Machine-learning estimates for known or invented materials (not simulated directly)

- CuAg3B4 (P-1, triclinic): ML-PBEsol room-temperature resistivity 10.6 uOhm cm
- Nb2Co2Si (I4/mmm, tetragonal): ML-r2SCAN room-temperature resistivity 35.2 uOhm cm
- LiPTeO6 (P-31c): ML-r2SCAN hole effective mass m_h* 4.3 m0
- Co4Ge5 (P-4c2, tetragonal): ML-r2SCAN (remark: without LO-TO splitting) highest phonon wavenumber at q = 0 (without LO–TO splitting) 334 cm-1
- MgAl2TeS3 (Cm, monoclinic): ML-HSE06 estimated E_gap 2.61 eV
- Sc2O3(110) covered by Tl(0001): ML-r2SCAN+rVV10 with HSE06 band edges Schottky barrier to the conduction band 2.16 eV
- Na3AlO3 (C2/m, monoclinic): ML-r2SCAN ε_s 6.7
- Cs4HfTe4 (I-42m), temperature: 300: ML-r2SCAN+rVV10 directionally averaged lattice thermal conductivity κ_l at room temperature for a monoisotopic composition (Peierls–Boltzmann equation, r2SCAN) 0.274 W/m-K